Estimates, from a fitted model

For each compound: ML-estimated melting temperature T_m [kelvins]; ML-estimated formation enthalpy [eV per atom]; ML-estimated thermal conductivity [W/(cm K)]
P3Mn4Sn4, 1027 -0.29 0.093
Gd26In9Os8, 1383 -0.45 0.0209
ClF5, 163 -0.71 0.0109
La3Ru, 1029 -0.26 0.0107
Na2Ga, 600 -0.06 0.270
Eu2Tl3As3Se9, 848 -0.71 0.0058
CsZnAgS2, 1163 -0.9 0.0059
BaGa2GeTe6, 1009 -0.67 0.0064